Calculated results with some random noise added

Formula & Space group & System & Method & Remark & Result \\
\hline
monoclinic HfO₂ & - & Fᵢ-N_O associate & approximate HSE06 & N_O–F_i(+2) can rearrange into a lower defect; the host may rearrange around N_O–F_i(+2); N_O–F_i can rearrange into a lower defect; the host may rearrange around F_i(0); F_i can rearrange into a lower defect & E_bind (N_O•• + Fᵢ× ⇌ (N_O-Fᵢ)••, > 0 is attractive) 1.66 eV \\
HfZrO₄ & No. 7 & Y_Hf-Ti_Hf associate, long-range-ordered alloy & approximate HSE06 & - & E_bind (Ti_Hf′′ + Y_Hf′ ⇌ (Ti_Hf-Y_Hf)′′′, > 0 is attractive) 0.06 eV \\
monoclinic ZrO₂ & No. 14 & Ta_Zr-Mg_Zr associate & approximate HSE06 & the host may rearrange around Mg_Zr–Ta_Zr(+2); the host may rearrange around Mg_Zr(+1) & E_bind (Mg_Zr• + Ta_Zr• ⇌ (Mg_Zr-Ta_Zr)••, > 0 is attractive) -0.18 eV \\
low quartz (SiO₂) & - & N_O-C_O associate & approximate HSE06 & - & E_bind (C_O• + N_O× ⇌ (C_O-N_O)•, > 0 is attractive) 4.34 eV \\
InGaZnO₄ & No. 10 & W_In-F_O associate, long-range-ordered alloy & approximate HSE06 & - & E_bind (neutral defects, > 0 is attractive) -0.71 eV \\
Cu₂O & No. 224 & Zn_Cu-Zn_Cu associate & approximate HSE06 & - & E_bind (neutral defects, > 0 is attractive) 0.31 eV \\
α-GaN & - & Hᵢ-Hᵢ associate & approximate HSE06 & - & E_bind (Hᵢ• + Hᵢ• ⇌ (Hᵢ-Hᵢ)••, > 0 is attractive) -0.12 eV \\
4H-SiC & - & Be_Si-Al_Si associate & approximate HSE06 & - & E_bind (neutral defects, > 0 is attractive) 0.32 eV \\
α-Al2O3 & R-3c & C on Al's site next to Hf on Al's site & approximate HSE06 & C_Al–Hf_Al(0) has rearranged away from the named sites & E_bind (C_Al′ + Hf_Al• ⇌ (C_Al-Hf_Al)×, > 0 is attractive) 2.3 eV \\
diamond cubic Si & Fd-3m & Se on Si's site next to a vacancy of Si & approximate HSE06 & - & E_bind (Se_Si• + Vac_Si× ⇌ (Se_Si-Vac_Si)•, > 0 is attractive) 2.71 eV \\
β-Ga₂O₃ & - & Vac_Ga-N_O associate & approximate HSE06 & N_O–v_Ga can rearrange into a lower defect; the host may rearrange around v_Ga(-2); v_Ga can rearrange into a lower defect & E_bind (E_F = E_v + E_g/2, > 0 is attractive) 3.72 eV \\
2H-WSe₂ & - & N_Se-N_Se associate & approximate HSE06 & - & E_bind (N_Se× + N_Se× ⇌ (N_Se-N_Se)×, > 0 is attractive) 0 eV \\
wurtzite AlN & - & Si_Al-B_Al associate & approximate HSE06 & - & E_bind (B_Al× + Si_Al′ ⇌ (B_Al-Si_Al)′, > 0 is attractive) 0.76 eV \\
zinc blende InP & No. 216 & Be_In-Be_In associate & approximate HSE06 & - & E_bind (Be_In′ + Be_In′ ⇌ (Be_In-Be_In)′′, > 0 is attractive) -0.97 eV \\
diamond-cubic Ge & Fd-3m & As on Ge's site next to C on Ge's site & approximate HSE06 & - & E_bind (neutral defects, > 0 is attractive) 0.23 eV \\
cubic Y2O3 & Ia-3 & F on O's site next to N on O's site & approximate HSE06 & - & E_bind (F_O• + N_O•• ⇌ (F_O-N_O)•••, > 0 is attractive) -0.15 eV \\
zinc-blende SiGe & F-43m & vacancy of Ge next to interstitial H, an ordered alloy & approximate HSE06 & v_Ge–H_i(-1) can rearrange into a lower defect; v_Ge(-1) can rearrange into a lower defect & E_bind (E_F = E_v + E_g/2, > 0 is attractive) 2.59 eV \\
bixbyite In2O3 & Ia-3 & Mg on In's site next to Zn on In's site & approximate HSE06 & - & E_bind (Mg_In′ + Zn_In′ ⇌ (Mg_In-Zn_In)′′, > 0 is attractive) 0.05 eV \\
zinc blende BN & - & Hᵢ-Si_B associate & approximate HSE06 & - & E_bind (Si_B• + Hᵢ′ ⇌ (Si_B-Hᵢ)×, > 0 is attractive) 2.46 eV \\
HfSiO4 & I41/amd & Al on Si's site next to N on O's site & approximate HSE06 & - & E_bind (Al_Si′ + N_O× ⇌ (Al_Si-N_O)′, > 0 is attractive) -0.37 eV \\